Estimates for ideal, clean interfaces

{"formula": "orthorhombic Ru5Si3(100)/trigonal BaSb2O6(10-11)", "xc": "ML-estimated r²SCAN+rVV10", "remark": "this method failed a lab check: work of separation", "ideal work of separation [J/m^2]": 2.05}
{"formula": "tetragonal Pt2Si(112)/2H delafossite AgAlO2(10-10)", "xc": "ML-estimated r²SCAN+rVV10", "remark": "this method failed a lab check: work of separation", "ideal work of separation [J/m^2]": 1.12}
{"formula": "Fm-3m Co(110) on R-3m RbLuSe2(10-14)", "xc": "ML-estimated r²SCAN+rVV10", "remark": "this method failed a lab check: work of separation", "ideal work of separation [J/m^2]": 1.01}
{"formula": "orthorhombic BaAg2(011)/cubic SrHg(110)", "xc": "ML-estimated r²SCAN+rVV10", "ideal work of separation [J/m^2]": 1.08}
{"formula": "Ga2O3(0001) (corundum structure) with a Pt(111) overlayer", "xc": "ML-estimated r²SCAN+rVV10", "remark": "this method failed a lab check: a work of adhesion's change between two substrates", "ideal work of separation [J/m^2]": 1.23}
{"formula": "C2/c Ta2O5(100) on Cmcm Ca3VN3(010)", "xc": "ML-estimated r²SCAN+rVV10", "ideal work of separation [J/m^2]": 1.84}
{"formula": "tetragonal TaMoN(001)/cubic MgTe2(100)", "xc": "ML-estimated r²SCAN+rVV10", "remark": "this method failed a lab check: work of separation", "ideal work of separation [J/m^2]": 0.89}
{"formula": "P4/nmm CuMnAs(100) on I-42d CuGaS2(101)", "xc": "ML-estimated r²SCAN+rVV10", "remark": "this method failed a lab check: work of separation", "ideal work of separation [J/m^2]": 1.13}
{"formula": "cubic Si(100)/tetragonal AgAuF4(100)", "xc": "ML-estimated r²SCAN+rVV10", "ideal work of separation [J/m^2]": 3.85}
{"formula": "Ta-terminated Ta2N(0001) (ε-Fe2N structure) with a La(111) overlayer", "xc": "ML-estimated r²SCAN+rVV10", "remark": "this method has passed no lab check, and failed one on pairs that react", "ideal work of separation [J/m^2]": 3.21}
{"formula": "hexagonal Mg(0001)/rhombohedral La4Ti3O12(10-14)", "xc": "ML-estimated r²SCAN+rVV10", "remark": "this method failed a lab check: work of separation", "ideal work of separation [J/m^2]": 0.84}
{"formula": "RuSi(110) (caesium chloride structure) with a Pt(111) overlayer", "xc": "ML-estimated r²SCAN+rVV10", "remark": "this method has passed no lab check, and failed one on pairs that react", "ideal work of separation [J/m^2]": 4}
{"formula": "P63/mmc Hf(10-11) on Cmc21 Mg2PN3(100)", "xc": "ML-estimated r²SCAN+rVV10", "remark": "this method failed a lab check: work of separation", "ideal work of separation [J/m^2]": 1.93}
{"formula": "inverse perovskite Ti3InN(100)/antifluorite K2Te(111)", "xc": "ML-estimated r²SCAN+rVV10", "remark": "this method failed a lab check: work of separation", "ideal work of separation [J/m^2]": 0.42}
{"formula": "hexagonal Zr(0001)/hexagonal Re(10-10)", "xc": "ML-estimated r²SCAN+rVV10", "ideal work of separation [J/m^2]": 5.14}
{"formula": "pyrochlore Bi2Ru2O7(111)/rhombohedral Ge4As2Te7(0001)", "xc": "ML-estimated r²SCAN+rVV10", "remark": "this method failed a lab check: work of separation", "ideal work of separation [J/m^2]": 0.57}
{"formula": "L12 ThRh3(111)/hexagonal Re(0001)", "xc": "ML-estimated r²SCAN+rVV10", "ideal work of separation [J/m^2]": 4.3}
{"formula": "CaCu5-type YCo5(0001)/rhombohedral Ti2O3(0001)", "xc": "ML-estimated r²SCAN+rVV10", "ideal work of separation [J/m^2]": 2.74}
{"formula": "orthorhombic Y3TaO7(110)/rhombohedral Bi2Te2S(0001)", "xc": "ML-estimated r²SCAN+rVV10", "ideal work of separation [J/m^2]": 0.37}
{"formula": "Pa-3 PdAs2(100) on P63/mmc LaSeF(10-10)", "xc": "ML-estimated r²SCAN+rVV10", "remark": "this method failed a lab check: work of separation", "ideal work of separation [J/m^2]": 0.61}
{"formula": "Fd-3m LaRh2(110) on Im-3m Li(110)", "xc": "ML-estimated r²SCAN+rVV10", "ideal work of separation [J/m^2]": 2.07}
{"formula": "tetragonal W2B(101)/tetragonal Mo2B(001)", "xc": "ML-estimated r²SCAN+rVV10", "ideal work of separation [J/m^2]": 6.08}
{"formula": "tetragonal Mn2Au(103)/cubic Ca(110)", "xc": "ML-estimated r²SCAN+rVV10", "ideal work of separation [J/m^2]": 1.82}
{"formula": "anti-ThCr2Si2-type La2BiO2(101)/face-centered cubic Pb(100)", "xc": "ML-estimated r²SCAN+rVV10", "ideal work of separation [J/m^2]": 0.85}
{"formula": "tetragonal MnGa(001)/cubic BaSnO3(100)", "xc": "ML-estimated r²SCAN+rVV10", "remark": "this method failed a lab check: work of separation", "ideal work of separation [J/m^2]": 2.29}
{"formula": "Ti5Si3(10−10) (Mn5Si3 structure) with an Al(001) overlayer", "xc": "ML-estimated r²SCAN+rVV10", "remark": "this method has passed no lab check, and failed one on pairs that react", "ideal work of separation [J/m^2]": 2.81}
{"formula": "ε-GaSe(0001)/hexagonal ScAl3C3(0001)", "xc": "ML-estimated r²SCAN+rVV10", "ideal work of separation [J/m^2]": 0.85}
{"formula": "LiGaO2(100) (β-NaFeO2 structure) with a K(110) overlayer", "xc": "ML-estimated r²SCAN+rVV10", "remark": "this method failed a lab check: a work of adhesion's change between two substrates", "ideal work of separation [J/m^2]": 1.14}
{"formula": "tetragonal Nb3B2(110)/tetragonal Mo2N(001)", "xc": "ML-estimated r²SCAN+rVV10", "ideal work of separation [J/m^2]": 4.17}
{"formula": "NaCl-type TbAs(100)/orthorhombic Cu2GeTe3(121)", "xc": "ML-estimated r²SCAN+rVV10", "ideal work of separation [J/m^2]": 0.64}
{"formula": "P-6m2 NbN(10-10) on Pm-3m HoTl(110)", "xc": "ML-estimated r²SCAN+rVV10", "ideal work of separation [J/m^2]": 2.46}
{"formula": "trigonal SiO2(01-11)/trirutile MgSb2O6(001)", "xc": "ML-estimated r²SCAN+rVV10", "ideal work of separation [J/m^2]": 2.17}